Machine-learning estimates, not calculations

When a pair made of N in an interstitial position and the Hf vacancy (N<sub>i</sub>–V<sub>Hf</sub>) in baddeleyite-type HfO<sub>2</sub> is calculated with ML-predicted HSE06, the pairing energy for Fermi level at the conduction band minimum (energy released on pairing) is -1.14 eV.